Surrogate-model predictions

polar orthorhombic HfO2, O at an interstitial site and Lu at a site normally held by Hf on neighbouring sites; ML-HSE06; complex binding energy for total charge +2 0.67 eV